{"formula": "BaMgBiF", "sg": "P4/nmm", "case": "Tb on Ba's site", "xc": "ML-HSE06", "remark": "further charges may be stable; 4f levels left out", "trap level E_t − E_v (+1/0) [eV]": 1.5}
{"formula": "monolayer MoS2 in contact with Co(10-10)", "xc": "ML-r²SCAN+rVV10", "unrelaxed W_sep [J/m^2]": 1.4}